ML estimates for materials that may not exist (not first-principles results).

| formula | space group | system | method | remark | result |
|---|---|---|---|---|---|
| MgScInTe$_3$ | Cmcm | - | ML-r²SCAN+rVV10 | - | estimated bandgap energy 0.98 eV |
| Sr$_2$Nb$_2$O$_7$ | Cc | - | ML-r2SCAN | without LO-TO splitting | highest optical phonon frequency at Γ 880 cm-1 |
| amorphous Si43Ca40B17 oxide | - | - | ML-r²SCAN+rVV10 | a learned potential made the glass | formation energy E$_f$ -3.09 eV/atom |
| Zr$_6$Zn$_5$Al (105) surface | Immm | - | an ML model of the study of adsorption in HSE06+D4 (starting from r²SCAN's structures) | - | O adsorption energy (HSE06+D4) -3.08 eV |
| TiGe$_2$(010) [Fddd] on top of CaMg$_2$As$_2$(0001) [P$\bar{3}$m1] | - | - | ML-r²SCAN+rVV10 with HSE06 band edges | this method failed a lab check | electron barrier height 1.14 eV |
| Ba$_3$NaBe$_3$AlO$_8$ | P$\bar{1}$ | - | ML-r²SCANh | - | E$_f$ -2.91 eV/atom |
| non-crystalline Si$_{0.51}$Ta$_{0.49}$O$_{2.245}$ | - | - | ML-HSE06 | a learned potential made the glass | estimated E$_g$ (with band tails) 5.08 eV |
| Sr$_3$Si$_2$P$_4$ | C2/c | Si self-interstitial (Si$_{\mathrm{i}}$), in the growth limit that most favours this defect | ML-r²SCAN with HSE06 band edges | further charges may be stable | formation energy with the Fermi level at midgap 2.27 eV |